HgZnS (Hg fraction 0.5625)/InGaP (In fraction 0.3125) heterostructure, strained to Si0.75Ge0.25 (001) / ML-HSE06 with spin–orbit coupling (remark: this method failed a lab check) / hole barrier from the first layer into the second: -0.42 eV
CdGa25P25S (R3) / ML-HSE06+D3 / estimated band gap: 2.27 eV
Al4Au3RhY2 (P-4m2, #115) / ML-DFT (r2SCAN) / plasma frequency: 4.62 eV
Fe3MnBi2BaKO10 (Pmm2, #25) / ML-hybrid DFT (HSE06) / estimated band gap: 2.11 eV
Fm-3m CdF2(110) on Pm-3m BaSnO3(110), fit 4 / ML-r2SCAN+rVV10 with HSE06 band edges / valence offset (film less substrate): -2.70 eV
Al3MgCu2PS5 (P-4m2, #115) / ML-hybrid DFT (HSE06) / estimated band gap: 2.46 eV
Os21RuW2 (P-6m2), (10-12) surface / ML-DFT (r2SCAN) / surface energy: 3.62 J/m²
InAs0.3125P0.6875/GaSb on GaAs(001) / ML-HSE06 with spin–orbit coupling (remark: this method failed a lab check) / hole barrier from the first layer into the second: -1.15 eV
Ba8SiTi7O24 (I4mm, #107), pair of Ti_Si and Si_Ti antisite defects, charge: 0 / ML-DFT (r2SCAN) / energy to exchange two nearby atoms: -0.19 eV
TlCl3 (C2/m) / ML-r2SCAN+rVV10 / estimated band gap: 2.46 eV
radium (110) on top of orthorhombic barium titanate (100) / ML-r2SCAN+rVV10 (remark: this method failed a lab check) / work of separation: 1.86 J/m²
CaSc3O (P21/c), (001) surface / ML-DFT (r2SCAN) / work function: 2.89 eV
aluminum titanium oxide glass (Al0.56Ti0.44O1.72) / ML-r2SCAN with HSE06's shift (remark: a learned potential made the glass; this method failed a lab check) / estimated Tauc gap: 4.22 eV
Sr4LiB3N6 (Im-3m, #229) / ML-DFT (r2SCAN) / bulk modulus: 82 GPa
yttrium diboride/zinc sulfide (110) / ML-DFT (r2SCAN) / interface energy: -0.07 J/m²
a-Al2O3–Hf3Ta interface, with 2 O/nm² at the interface / ML-DFT (r2SCAN) (remark: a learned potential made the glass) / unrelaxed work of separation: 3.47 J/m²
LaTi2Rh2Te3 (Pmn21) / ML-r2SCAN+rVV10 / bulk modulus: 89 GPa
MoTl3F6 (P2_1/c, #14) / ML-r2SCAN+U / shear modulus: 7.6 GPa
Zn3BAlSe6 (R3) / ML-DFT (r2SCAN) (remark: without LO-TO splitting) / top optical phonon: 611 cm⁻¹
Rh2CoY6 (P2_1/c, #14) / ML-DFT (r2SCAN) / plasma frequency: 1.73 eV
thallium indium disulfide (10-12) on top of CZTS (001) / ML-r2SCAN+rVV10 (remark: this method failed a lab check) / work of separation: 0.78 J/m²
monoclinic BiBa2SbO6, Mn_Sb / ML-r2SCAN with HSE06 band edges (remark: further charges may be stable) / transition level above valence band (+1/0): 0.23 eV
YV9Bi2Te27 (P31m), (11-21) surface, from the bulk band edges / ML-DFT (r2SCAN) / ionization potential: 5.17 eV
Mn/AlAs0.6875Sb0.3125 on InP(001) / ML-HSE06 with spin–orbit coupling (remark: this method failed a lab check) / electron barrier from the first layer into the second: 0.28 eV
monolayer SnO on Mo(110) / ML-r2SCAN+rVV10 / unrelaxed work of separation: 1.73 J/m²
ThCa2As2Se (P-3m1, #164) / ML-hybrid DFT (HSE06) / estimated band gap: 1.14 eV
lanthanum titanium oxide glass (La0.75Ti0.25O1.625) / ML-r2SCAN+rVV10 (remark: a learned potential made the glass) / density: 5.81 g/cm³
YInPd (P-62m), (11-21) surface / ML-RPBE / adsorption energy of O by RPBE: -1.68 eV
Hg0.6875Zn0.25Cd0.0625Te/Zn0.125Mg0.875S0.0625Te0.9375 heterostructure, strained to CdTe (001) / ML-HSE06 with spin–orbit coupling (remark: this method failed a lab check) / electron barrier from the first layer into the second: 1.53 eV
Pt5IrMn6 (P4/mmm, #123), (001) surface / ML-DFT (r2SCAN) / work function: 4.34 eV
MoBaO4 (I4_1/a, #88), (001) surface / ML-DFT (r2SCAN) / ionization potential: 7.14 eV
VCuSi2O6 (C2/c, #15), Va_O⁰, O-rich / ML-r2SCAN+U / defect formation energy: 5.20 eV